amorphous 50.5ZnO-46.4GeO2-3.1Al2O3 (mol%) / ML-r2SCAN+rVV10 (remark: a learned potential made the glass) / gravimetric density: 4.82 g cm⁻³
amorphous Zr42Nb40Ca18 oxide / ML-r2SCAN+rVV10 (remark: a learned potential made the glass) / gravimetric density: 4.76 g cm⁻³